Machine-learning estimates, not calculations

| Formula | Method | Remark | Ideal work of separation [J m-2] |
|---|---|---|---|
| Pm-3m BaMoO3(100) on P63/mcm Sc5Ge3(10-10) | ML-r²SCAN+rVV10 | - | 3 |
| palladium(100) (Fm-3m) covered by pentaniobium trisilicide (110) (I4/mcm) | ML-r²SCAN+rVV10 | - | 4.59 |
| P-6m2 WC(10-10) on Fd-3m Ti2C(100) | ML-r²SCAN+rVV10 | - | 4.28 |
| Ca(111) on ZnO(11−20) (wurtzite structure) | ML-r²SCAN+rVV10 | this method failed a lab check: a work of adhesion's change between two substrates | 2.01 |
| barium iodide (001) (Pnma) covered by CuMnAs(001) (P4/nmm) | ML-r²SCAN+rVV10 | this method failed a lab check: work of separation | 0.67 |
| Im-3m Fe(100) on Pnma Sb2Se3(100) | ML-r²SCAN+rVV10 | this method failed a lab check: work of separation | 1.96 |
| rubidium germanium iodide (100) (Pm-3m) covered by lithium orthotantalate (001) (C2/c) | ML-r²SCAN+rVV10 | - | 0.41 |
| Imma MgB7(011) on Pnnm RuSb2(010) | ML-r²SCAN+rVV10 | - | 1.95 |
| trinickel diselenide (10-11) (R32) covered by diniobium carbide (100) (Pnma) | ML-r²SCAN+rVV10 | - | 2.63 |
| Mo2GaC(0001) (P6_3/mmc) covered by niobium(111) (Im-3m) | ML-r²SCAN+rVV10 | - | 4.76 |
| TaNi2(001) (I4/mmm) covered by platinum(110) (Fm-3m) | ML-r²SCAN+rVV10 | - | 5.05 |
| Ia-3 AgSbF6(100) on Pnnm RuSb2(101) | ML-r²SCAN+rVV10 | - | 1 |
| P-4m2 AlInP2(100) [zincblende (110)] on Fddd Ag2SeO4(011) | ML-r²SCAN+rVV10 | - | 1.7 |
| hafnium disulfide (0001) (P-3m1) covered by copper dialuminide (101) (I4/mcm) | ML-r²SCAN+rVV10 | this method failed a lab check: work of separation | 0.49 |
| AgMg(110)/tungsten trioxide (010) interface | ML-r²SCAN+rVV10 | this method failed a lab check: a work of adhesion's change between two substrates | 1.28 |
| rhenium(0001)/hafnium germanate (112) interface | ML-r²SCAN+rVV10 | this method failed a lab check: a work of adhesion's change between two substrates | 2.18 |
| R-3m CsICl2(10-11) on R-3m Ca2PI(10-14) | ML-r²SCAN+rVV10 | - | 1.16 |
| strontium(111)/B-terminated magnesium diboride (0001) interface | ML-r²SCAN+rVV10 | this method has passed no lab check, and failed one on pairs that react | 3.09 |
| bismuth oxychloride (001) (P4/nmm) covered by carbon(100) (Fd-3m) | ML-r²SCAN+rVV10 | - | 0.44 |
| CaMgC2O6(10-14) (R-3) covered by NbIr(110) (P4/mmm) | ML-r²SCAN+rVV10 | this method failed a lab check: work of separation | 1.07 |
| indium phosphide (100) (F-43m) covered by platinum digermanide (010) (Pnnm) | ML-r²SCAN+rVV10 | this method failed a lab check: work of separation | 1.61 |
| ScRh3(100) (Pm-3m) covered by chromium tetraboride (100) (Pnnm) | ML-r²SCAN+rVV10 | - | 6.07 |
| Ag(111) on TaC(110) (rock salt structure) | ML-r²SCAN+rVV10 | this method has passed no lab check, and failed one on pairs that react | 2.76 |
| bismuth oxide (010) (P2_1/c) covered by Pt3Ge(101) (I4/mcm) | ML-r²SCAN+rVV10 | this method failed a lab check: work of separation | 0.72 |